Estimated by a model fitted to DFT

formula & symmetry & system & theory & result \\
\hline
HfO2 & Pca21 & interstitial Ni in charge state +1, polar orthorhombic & ML-estimated r2SCAN & rate-limiting migration barrier 1.7 eV \\
wurtzite GaN & - & Mg on Ga's site next to Zr on Ga's site & ML-estimated HSE06 & binding energy (positive if they attract) (Fermi level at the valence band's top) 0.41 eV \\
SiC & - & Fe_C–V_C complex [+2], 4H & ML-predicted r2SCAN & migration enthalpy 5.61 eV \\